Q: What does ML-r²SCAN give for AsLa3Cu24 (space group Im-3m)?
A: The modulus of rigidity (G) is 37.9 GPa.